# Machine-learning estimates for known or invented materials

We ran an ML model of a learned potential on amorphous Se-Sb-Si (17 at.% Sb and 7 at.% Si, balance Se) and found that its density is 4.5 g/cm³.

We ran ML-r2SCAN and PBEsol+U on cubic manganese actinium sulfide (MnAc2S4) (#227) and found that its electronic permittivity is 5.4.

When Sr diffusing interstitially in cubic strontium oxide (#225) (ion charge: 2, path: the easiest) is calculated with ML-HSE06 on a learned potential's paths, the migration barrier is 0.5 eV.

We ran an ML model of a dielectric-dependent hybrid + SOC on the strontium stannate/LaAlxSc1−xO3 (x = 0.25) heterojunction (substrate: Sr0.5Pb0.5HfO3(001)) (remark: this method failed a lab check) and found that its electron barrier from the first layer into the second is 2.7 eV.

We ran ML-r2SCAN meta-GGA on tetragonal scandium zirconium zinc carbide (ScZr2ZnC) (#123) and found that its energy of formation is -0.6 eV/atom.

We ran ML-r2SCAN meta-GGA on orthorhombic Y11Cd3RhAu20 intermetallic (#26) and found that its bulk modulus is 101 GPa.

When trigonal strontium magnesium sulfide (Sr2MgS3) (#164) is calculated with ML-r2SCAN meta-GGA, the shear modulus is 36 GPa.

We ran ML-r2SCAN with HSE06 band edges on Ir2Si/aluminum antimonide (001) (remark: this method failed a lab check) and found that its electron barrier is 1.0 eV.

When the (11-22) surface of DyTa7O19 (P-6c2) (from the bulk band edges) is calculated with ML-HSE06 hybrid DFT (remark: 4f levels left out), the ionization energy is 8.6 eV.

When triclinic C16H16HgN2O8S2 (#2) is calculated with ML-r2SCAN+rVV10, the hole mass is 8 m_e.

We ran ML-r2SCAN meta-GGA on monoclinic strontium silver scandium selenide (SrAgScSe3) (#11) (remark: without LO-TO splitting) and found that its top optical phonon is 244 cm-1.

We ran ML-HSE06 + SOC on the Hg0.3125Zn0.6875Se0.375Te0.625/MgS1−xTex (x = 0.5625) heterojunction (substrate: ZnSe0.25Te0.75(001)) (remark: this method failed a lab check) and found that its hole barrier from the first layer into the second is 0.7 eV.

When the (0001) face of trigonal C6P2Sn2Ti7V2 (#164) is calculated with ML-r2SCAN meta-GGA, the work function is 5.1 eV.

When the (011) surface of Rb3AsO4 (Pnma) (from the bulk band edges) is calculated with ML-r2SCAN meta-GGA, the ionization energy is 4.6 eV.

When the (10-10) face of rhombohedral titanium niobium nitride (TiNb11N12) (#155) is calculated with ML-DFT-LDA, the work function is 4.5 eV.

We ran ML-HSE06 hybrid DFT on Na(Ba) in tetragonal barium lanthanum scandium oxide (BaLa2Sc2O7) (#136) (remark: further charges may be stable) and found that its transition level above valence band (+1/0) is 0.4 eV.

When Al4(P2S6)3 (P4/mbm) is calculated with ML-r2SCAN+rVV10, the mean lattice thermal conductivity with one isotope of each element at 300 K by the Boltzmann equation in r2SCAN is 4 W/(m K).

We ran ML-HSE06 hybrid DFT on RaSc2(SeO3)4 (P1) and found that its electronic permittivity is 3.1.

We ran ML-r2SCAN+rVV10 on orthorhombic BrCl2In (#70) and found that its hole mass is 2.6 m_e.

When a stack of two ScAgAs2Se6 monolayers is calculated with ML-r2SCAN+rVV10 (remark: this method failed a lab check), the work of separation is 0.28 J/m².

We ran ML-r2SCAN meta-GGA on the (20-21) face of hexagonal Bi2Pd12Ga7 intermetallic (#174) and found that its surface energy is 1.1 J/m2.

We ran ML-r2SCAN meta-GGA on amorphous Hf51Si29La20 oxide (remark: a learned potential made the glass) and found that its static dielectric constant is 15.

When the (011) surface of LiCu5P2Se8 (Pm) is calculated with ML-r2SCAN meta-GGA, the surface energy is 0.2 J/m2.

We ran ML-r2SCAN+rVV10 on copper (111) on top of palladium silicide (0001) (remark: this method failed a lab check) and found that its work of separation is 2.9 J/m².